formula & space group & case & method & remark & result \\
\hline
non-crystalline SiAsSbTeSe (atomic ratio Si:As:Sb:Te:Se = 10:23:8:21:38) & - & - & ML-r2SCAN+D3 & a learned potential made the glass & form. energy -0.09 eV per atom \\
non-crystalline Zn₂₆Ba₁₁Ti₈.₇O₅₄.₃ & - & - & ML-DFT-r2SCAN & a learned potential made the glass & static dielectric constant ε_0 14.7 \\
K₆LiTl₂VNi₃Cl₁₈ & R-3, rhombohedral & - & ML-r2SCAN+U+rVV10 & - & formation enthalpy -1.62 eV per atom \\
rubidium terbium chloride (RbTbCl₄) & C2/c, monoclinic & (111)-oriented surface, from the bulk band edges & ML-DFT-HSE06 & 4f levels left out & IP 8.19 eV \\
Cr dissolved in W at 900 K & - & - & ML-DFT-r2SCAN & - & ΔG_seg (bulk → GB) -0.58 eV \\
dysprosium palladium silicide (DyPd₂Si₂) & I4/mmm, tetragonal & (101)-oriented surface & ML-DFT-r2SCAN & - & surface energy per unit area 1.67 J m⁻² \\
rubidium cerium calcium oxide (Rb₂CeCaO₄) & P2/m, monoclinic & - & ML-r2SCAN+U & - & modulus of elasticity in shear 38.8 GPa \\
monolayer MoSSe (S side down) on CoSi2(110) & - & - & ML-r2SCAN+rVV10 & - & work of separation without relaxation 0.80 J m⁻² \\